Estimates, from a fitted model

# ML-estimated Debye temperature [K]; ML-estimated enthalpy of formation [eV per atom]; ML-estimated coefficient of thermal conductivity [W/(m K)]; ML-estimated Young modulus [GPa]
Mg4Pd7Bi6: 170 -0.47 20.4 60
orthorhombic Lu$_{0.55}$Se$_{0.45}$AlSb (Pnma, #62): 240 -0.76 9.4 76
B1 La1 Ta1 Ti1 Zr1: 270 -0.28 8.4 131
Pr1 Si1 Ta1: 250 -0.61 6.8 121
Re$_{6.3}$P$_{0.7}$Zr$_{3}$: 270 -0.45 8.3 245
Ga4 Ru1: 340 -0.31 7.8 156
Cu1 La1 Zr2: 220 -0.12 10.7 66
Fe$_{0.99}$Mn$_{0.01}$CO$_{3}$: 510 -1.56 4.34 116
Mg1 Se1 Te1: 250 -0.86 1.94 68
H6 Li2 Rh1: 460 -0.30 10.7 67
LiYb2SGe2: 250 -1.13 2.21 87
Cu1 La1 P2: 340 -1.00 13.7 121
CeRhIn$_{4.89}$Sn$_{0.11}$: 230 -0.52 32.9 109
Ga2 Os1: 410 -0.25 7.7 267
Nb2SnAs: 310 -0.46 14.0 176
Eu(VGe)2: 310 -0.56 5.01 129